# Surrogate-model predictions for possibly hypothetical materials (not simulated directly)

Task: estimate the ML-r2SCAN meta-GGA result for CsO₄OsRb₂ [I4̄m2].
Answer: E_form -1.49 eV per atom

Q: What does ML-r2SCAN meta-GGA give for As₂CsK₅RbSn [C2/m]?
A: The E_form is -0.43 eV per atom.